Estimates, from a fitted model

For each compound: ML-estimated highest zone-center phonon frequency [cm⁻¹]; ML-estimated melting point [kelvins]; ML-estimated energy of formation [eV/at.]; ML-estimated mean atomic volume [Å³]; ML-estimated modulus of elasticity [GPa]
VFeSO7 = 1305 1053 -1.85 12.8 80
In2W2O7 = 758 1769 -1.96 12.1 210
Na0.132Li0.198V2O5 = 1056 1087 -2.37 12.6 80
Ca2CoMoS6 = 446 1271 -1.27 20 67
RbNiPO4·H2O = 2434 1101 -1.87 11.7 70
TlSBr [#59] = 374 591 -0.47 30 21
CdMoOCl4 = 690 686 -1.36 23 34
PbMn2S4 [#2] = 346 1181 -0.72 21 59
Br4Cs2Mg = 248 804 -2.04 38 17
Nb0.5Mn1.5O = 462 1745 -1.43 12.2 180
CsCu3O1.6N0.4 [#164] = 788 1019 -0.67 21 30
ErSiI7 = 358 636 -0.89 42 15
TmAsS4 = 439 1159 -0.97 23 49
RuSO4 = 1125 950 -1.25 11.9 110
Pb0.4Sn0.4In0.2Te0.95Re0.05 = 65.3 985 -0.32 32 54
LiNa3(IrO3)2 = 635 1250 -1.47 10.9 100
Ca3B2Cl2O5 = 1425 1486 -3.05 15.0 72
Cs2GeBr6 = 238 761 -1.38 34 15
Cd2SnS4 = 347 1187 -0.66 23 51
BaP0.03V0.97Se3 = 299 1373 -1.36 25 44
Ba3PtRu2O9 = 691 1682 -1.99 13.9 120
Ti3Si4O14 = 1108 1607 -3.17 12.1 160
NaAlSiH2Se5 = 1535 679 -0.71 23 25
NaVOF4 = 976 602 -2.82 13.6 37
Sc7.96In0.04O8.1 = 475 2661 -3.20 11.3 260
RbFeBr3 = 224 789 -1.34 30 20
YGa3(LaO3)4 = 712 2050 -3.27 14.2 160
CPbY3 = 391 2135 -0.71 23 150
Mg2PCO5 [#58] = 1721 1444 -2.57 11.8 120
LiBrF6 = 633 419 -1.45 13.4 28
Mg0.44Fe2.56O4 [Fd-3m] = 684 1774 -1.88 10.6 180
Ti6Si2S = 453 2179 -0.87 15.5 230